Predictions of a model fitted to DFT (not calculations)

With ML-r2SCAN+rVV10 with HSE06 band edges, we obtain for the Sb(0001)/rutile-type TiO₂(100) interface an n-type Schottky barrier of 0.34 eV.
Calculations on the Ni(001)/BaF₂(111) interface with ML-r2SCAN+rVV10 with HSE06 band edges yield an n-type Schottky barrier of 3.23 eV.
With ML-r2SCAN+rVV10 with HSE06 band edges, we obtain for the Zn(0001)/LaScO₃(010) interface an n-type Schottky barrier of 2.55 eV.
Calculations on the CuPd(110)/Ta₂O₅(100) interface with ML-r2SCAN+rVV10 with HSE06 band edges yield an n-type Schottky barrier of 0.86 eV.
With ML-r2SCAN+rVV10 with HSE06 band edges, we obtain for the CuZn(110)/YAlO₃(010) interface an n-type Schottky barrier of 3.85 eV.
Calculations on the Os(0001)/AlN(101̄0) interface with ML-r2SCAN+rVV10 with HSE06 band edges yield an n-type Schottky barrier of 3.28 eV.
With ML-r2SCAN+rVV10 with HSE06 band edges, we obtain for the Re(0001)/Y₂O₃(110) interface an n-type Schottky barrier of 2.15 eV.
Calculations on the Cu(001)/LaInO₃(001) interface with ML-r2SCAN+rVV10 with HSE06 band edges yield an n-type Schottky barrier of 1.54 eV.